Estimated by a model fitted to DFT

Calculations on vacancy-mediated manganese diffusion in SiC (space group F-43m) (3C, on Si's site, paired with a vacancy of Si, charge +2) with ML-estimated HSE06 yield an energy barrier for diffusion (excluding formation) of 5.45 eV.
With ML-HSE06, we obtain for Lu in place of one Hf atom next to a Mg atom occupying a Hf site in monoclinic HfO2 an energy lowering upon pairing, Lu_Hf(-1) + Mg_Hf(+1) → Lu_Hf–Mg_Hf(0) of 0.74 eV.
Calculations on substitutional K on the Si site in the first coordination shell of Al substituting for Si in α-quartz SiO2 with estimated HSE06 yield a binding energy of the -3 complex of -0.78 eV.
Calculations on substitutional Li on the Al sublattice next to a Mn atom occupying an Al site in wurtzite AlN with ML-HSE06 (remark: shallow levels aren't counted) yield a transition level above valence band (+1/0) of 0.75 eV.
With ML-estimated HSE06, we obtain for the 1NN complex of the Ta-on-Zr substitution with the Zn-on-Zr substitution in monoclinic ZrO2 (space group P21/c) a stabilization energy of the pair in Ta_Zr(+1) + Zn_Zr(-1) → Ta_Zr–Zn_Zr(0) of 0.39 eV.
With ML-estimated HSE06, we obtain for the nearest-neighbour configuration of the B-on-Ti substitution and the Si-on-Ti substitution in anatase TiO2 (remark: shallow levels aren't counted) an energy of the 0/-1 transition above the valence band top of 0.98 eV.
With ML-estimated HSE06, we obtain for a substitutional vanadium dopant next to a H interstitial defect in elemental silicon (remark: shallow levels aren't counted) a charge-state transition level (2+/+) under the CBM of 1.07 eV.
Calculations on the first-neighbour pair formed by one C atom in place of a host Ga atom and N substituting for P in 3C-GaP with ML-estimated HSE06 yield a binding energy (attraction positive) for C_Ga(+1) + N_P(0) → C_Ga–N_P(+1) of 0.14 eV.
Calculations on the C_i-Ni_i pair in cubic GaAs with ML-HSE06 (remark: shallow levels aren't counted) yield a position of the 0/-1 level above the VBM of 1.06 eV.
With ML-predicted HSE06, we obtain for Cd on Zn's site next to interstitial O in crystalline InGaZnO4, with Ga and Zn ordered in rows an energy lowering upon pairing, Cd_Zn(+1) + O_i(+1) → Cd_Zn–O_i(+2) of -0.18 eV.
With ML-estimated HSE06, we obtain for a complex of Ta substituting for Zn and interstitial H in B4 ZnO a binding energy associated with Ta_Zn(+1) + H_i(+1) + 2 e⁻ → Ta_Zn–H_i(0) of -0.3 eV.
With ML-HSE06, we obtain for a complex of indium in place of one hafnium atom and scandium replacing a hafnium atom in hafnon, HfSiO4 a binding energy of the complex formed via In_Hf(-1) + Sc_Hf(-1) → In_Hf–Sc_Hf(-2) of -0.35 eV.